Formula & Symmetry & Theory & Density [g/cm³] \\
\hline
Sc2Al2Te3 & R-3m, no. 166 & ML-r2SCAN meta-GGA & 4.53 \\
SrY3Pt8 & P3m1, no. 156 & ML-r2SCAN meta-GGA & 13.9 \\
Hf3Ge & P42/n & ML-r2SCAN meta-GGA & 12.6 \\
Ir3Ni2Ga & Imma, no. 74 & ML-optB86b-vdW & 16.4 \\
Tm2Ta3Si4 & P2_1/c, no. 14 & ML-r2SCAN meta-GGA & 10.6 \\
La2Hf2Co2AgPd4 & I4/mmm & ML-r2SCAN meta-GGA & 10.0 \\
LaDyAl2O6 & Pmn2_1, no. 31 & ML-r2SCAN+rVV10 & 7.19 \\
Ca6Zn2Ag8Rh & P4/mmm, no. 123 & ML-r2SCAN meta-GGA & 5.91 \\
CaCrF6 & R-3 & ML-r2SCAN+U & 2.94 \\
CaAl2O4 & P21 & ML-r2SCAN meta-GGA & 2.97 \\
CuOs2Rh6 & Immm, no. 71 & ML-r2SCAN+U & 14.4 \\
MgRh2Zn2 & P-6m2, no. 187 & ML-r2SCAN meta-GGA & 8.30 \\
TiMn6Ga5 & Immm, no. 71 & ML-r2SCAN meta-GGA & 6.96 \\
C12F9Br3N2Sn & R-3m, no. 166 & ML-r2SCAN+rVV10 & 2.87 \\
La3InO6 & Pnnm & ML-r2SCAN meta-GGA & 6.47 \\
NaAs3 & P-1, no. 2 & ML-r2SCAN+rVV10 & 4.18 \\